Estimated by a model fitted to DFT

When ErMg(111) on top of Ir$_{2}$Si(100) is calculated with ML-predicted r2SCAN+rVV10, the work of separation is 4.5 J/m².
When K$_{2}$Se$_{3}$(110) on top of LaVO$_{4}$(001) is calculated with ML-predicted r2SCAN+rVV10, the work of separation is 0.6 J/m².